Machine-learning estimates, not calculations

With ML-estimated r²SCAN+rVV10, we obtain for GaN(0001)B (P63mc) covered by 6H SiC(0001)A an interface separation energy of 7.26 J m⁻².
Calculations on I4/mcm Mo2B(101) on F-43m YPtSb(110) with ML-estimated r²SCAN+rVV10 (remark: this method failed a lab check: work of separation) yield an interface separation energy of 3.1 J m⁻².
With ML-estimated r²SCAN+rVV10, we obtain for Tm(10-11) (P63/mmc) covered by Ag3Sn(100) (Pmmn) an interface separation energy of 2.59 J m⁻².
Calculations on PbF4(001) (I4/mmm) covered by TiSe2(0001) (P-3m1) with ML-estimated r²SCAN+rVV10 (remark: this method failed a lab check: work of separation) yield an interface separation energy of 0.31 J m⁻².
With ML-estimated r²SCAN+rVV10, we obtain for P63mc MoN(11-20) on Pm-3m ScPd3(110) an interface separation energy of 3.22 J m⁻².
With ML-estimated r²SCAN+rVV10, we obtain for FeCo(110) (Pm-3m) covered by RuAl(110) (Pm-3m) an interface separation energy of 4.24 J m⁻².
With ML-estimated r²SCAN+rVV10, we obtain for Fd-3m MgCu2(111) on Fm-3m CoSi2(111) an interface separation energy of 2.97 J m⁻².
Calculations on Co(100) (Fm-3m) covered by Sc2C(01-11) (P-3m1) with ML-estimated r²SCAN+rVV10 yield an interface separation energy of 3.19 J m⁻².